Predictions of a model fitted to DFT for real and hypothetical materials (not calculations).

compound	space group	method	shear modulus μ [GPa]
SrAc₂Si₂O₈	No. 166	ML-r2SCAN+rVV10	56